Machine-learning estimates, not calculations

| compound | symmetry | case | theory | remark | result |
|---|---|---|---|---|---|
| monoclinic HfO2 | P21/c | Se on O's site next to Sn on Hf's site | ML-HSE06 | shallow levels aren't counted | +4/+2 level relative to the VBM 1.21 eV |
| sphalerite ZnTe | - | complex of substitutional Na on the Zn sublattice and a Cr atom at an interstitial site | estimated HSE06 | shallow levels aren't counted | location of ε(0/-1) above the valence band edge 1.34 eV |
| bixbyite Y2O3 | - | Be substituting for Y immediately neighbouring a single Se atom replacing O | ML-HSE06 | shallow levels aren't counted | E(+3/+1) − E_VBM 1.37 eV |
| hafnon, HfSiO4 | - | substitutional Br on the O sublattice next to Ti at a Hf site | ML-HSE06 | shallow levels aren't counted | -1/-2 level, VBM-referenced 6.24 eV |
| hexagonal La2O3 | P-3m1 | Sr_La substitutional defect in the first coordination shell of Cu on the La sublattice | estimated HSE06 | shallow levels aren't counted | -1/-2 charge-state transition energy above the VBM 1.69 eV |
| litharge-type SnO | - | N on O's site next to interstitial Cr | ML-HSE06 | shallow levels aren't counted | energy of the +2/+1 transition above the valence band top 0.41 eV |
| zinc-blende GaAs | F-43m | rhenium replacing a gallium atom beside substitutional chlorine on the arsenic sublattice | ML-predicted HSE06 | shallow levels aren't counted | ε(+1/0) − E_V 0.98 eV |
| SiGe, ordered as zinc blende (the real alloy is random) | - | Ag on Si's site next to a vacancy of Si | ML-predicted HSE06 | shallow levels aren't counted | transition level above valence band (+1/0) 0.1 eV |